Machine-learning estimates for possibly hypothetical materials

Within ML-r²SCAN+rVV10, a Fm-3m Mg2Sn (110)/Ia-3 Lu2O3 (110) stack (remark: this method failed a lab check) is found to have a work of separation of 1.0 J m⁻². Within ML-r²SCAN+rVV10, a P4_2/mnm RuO2 (110)/Pm-3m SrZrO3 (110) stack (remark: this method failed a lab check) is found to have a work of separation of 1.9 J m⁻². a R-3 Te4O9 (0001)/Fm-3m LiI (110) stack was studied in ML-r²SCAN+rVV10 (remark: this method failed a lab check), where its work of separation equals 0.3 J m⁻². C2/m Sr2Ru3O10(10-1) on Pa-3 PtP2(110) was studied in ML-r²SCAN+rVV10 (remark: this method failed a lab check), where its work of separation equals 2.5 J m⁻².